# Properties predicted by machine learning for materials that may not exist

ML-DFT (r2SCAN) run on ZnHfF6 in Fm-3m finished: predicted energy band gap = 6.90 eV
ML-DFT (PBEsol) run on Na8Ba3SrMg4(VO4)8 in P-3, trigonal finished: predicted energy band gap = 3.55 eV
ML-r²SCAN+U run on sodium cobalt silicate in Pc, monoclinic finished: predicted energy band gap = 3.24 eV
ML-DFT (r2SCAN) run on V3Cr2Fe3Co32 in P-4, tetragonal finished: predicted energy band gap = 0.00 eV